an ML model of the study of adsorption in HSE06+D4 (starting from r2SCAN's structures) predicts that the (-113) face of Ni<sub>13</sub>Hf<sub>2</sub> (P-1, triclinic) has an adsorption energy of H by HSE06+D4 of -1.03 eV.